A fitted model's guesses for possibly hypothetical materials (not simulated directly)

At the ML-r²SCAN level, BaLa2S4 (space group Fd-3m) (at 300 K) shows a lattice contribution to the thermal diffusivity of 2.74 mm²/s.
At the ML-r²SCAN level, CLa4NSiZn (space group Fm-3m) shows a g(EF) of 0.595 per eV per atom.
According to ML-r2SCAN shifted to the HSE06 gap, Ba2CuTeO6 (space group C2/m) has an estimated absorption onset energy minus bandgap of 0.098 eV.
According to ML-r²SCAN, MgMo2Ag9 (space group I4/mmm) has a Young's modulus (Y) of 104 GPa.
According to ML-r²SCAN, Ba4O30SrTa10 (space group Imm2) has an energy separation to the next conduction band of 0.10 eV.
According to ML-r2SCAN+U, LaSrSe3 (space group R-3c) has a transverse elastic wave velocity vt of 1.61 km/s.
According to ML-r²SCAN, CuHf3In3Pd2 (space group P-62m) has an atomization energy per atom with SOC of 4.56 eV atom⁻¹.
According to ML-r²SCAN, trilithium niobate (Li3NbO4) (space group Pmn21) has a vibrational free energy F_vib at T = 50 K of 74.7 meV/atom.
According to ML-r²SCAN, F9K4Mg2 (space group C2/c) has an rms Fermi velocity ⟨v_F²⟩^(1/2) of 0.483 ×10⁵ m/s.
At the ML-r2SCAN+rVV10 level, Ge3Ho2Te6 (space group R3m) shows a vibrational free energy F_vib at T = 298 K of -61 meV/atom.
At the ML-r²SCAN level, Cr3Ru (space group Imm2) shows a 550 nm reflectance of 60.6 %.
According to ML-r2SCAN+U, F6FeHNi(101) surface (space group Pnma) has an estimated Eg(surface) of 2.17 eV.
According to ML-r²SCAN, Hf2PaSn (space group P4/mmm) has an energy of formation including the spin-orbit interaction of -0.21 eV atom⁻¹.
At the ML-r2SCAN with spin–orbit coupling level, C11H10MoPO4Pt (space group P-1) shows a spin-splitting parameter α of the valence band of 0.0000 eV Å.
At the ML-r²SCAN level, C2P5Sr4 (space group C2/m) shows a ρ × λ (worst axis) of 234 ×10⁻¹⁶ Ω m².
At the ML-r²SCAN level, Bi2CaO6Sn (space group R3) shows an electron polaron effective mass of 2.00 mₑ.
At the ML-r2SCAN+rVV10 level, Ba2O7Sr2 (space group Pmma) shows a D_calc of 5.29 g/cm³.
At the ML-r²SCAN level, Al2Au5Eu6Ga5Ni (space group I-42m) shows a 450 nm reflectance of 49.6 %.
At the ML-r2SCAN+U level, Cu3HgO4 (space group P-43m) shows a maximum local magnetic moment of 0.63 μB.
At the ML-r2SCAN+U shifted to the HSE06 gap level, lithium triniobate (LiNb3O8) (space group P21/c) shows an index of refraction n for 589 nm light of 2.29.
According to ML-r²SCAN, Co3FeTh2 (space group R-3m) has a Young's modulus (Y) of 88 GPa.
At the ML-r²SCAN level, InPt4Zn5 (space group P4/mmm) shows an atomization energy per atom with SOC of 3.46 eV atom⁻¹.
According to ML-r2SCAN+rVV10, MgO(100)/LaAsTe(001) has a dipole-induced potential shift at the interface of -1.00 eV.
According to ML-r2SCAN+U, CrS4Tl (space group I41/a) has a separation of the two highest valence bands in the VBM spin channel of 0.027 eV.